Surrogate-model predictions

* 4H-silicon carbide, interstitial arsenic diffusion, triply positive: ML-predicted DFT (r2SCAN) migration barrier 2.61 eV